Estimates from a network trained on simulations for possibly hypothetical materials (not first-principles results):

At the ML-r²SCAN+rVV10 with HSE06 band edges level, cubic SrO (100) contacted by rhombohedral Bi (01-12) (remark: this method failed a lab check) shows an electron injection barrier of 2.82 eV.